Estimates for ideal, clean interfaces

According to ML-r2SCAN+rVV10, Zr2Se(110) on an indium phosphide (110) substrate (remark: this method failed a lab check: work of separation) has a work of separation of 2.31 J/m².